Approximate values from a learned model for possibly hypothetical materials (not calculations):

1. HoNaO<sub>8</sub>W<sub>2</sub> (P2/c), 300 K: ML-r2SCAN meta-GGA lattice thermal conductivity 2.2 W m⁻¹ K⁻¹